CrFe2NiP3O14 (R3) by ML-r2SCAN+U -> estimated bandgap 0.53 eV
amorphous Ge52Ga48 by an ML model of a learned potential -> mass density (ρ) 4.85 g cm⁻³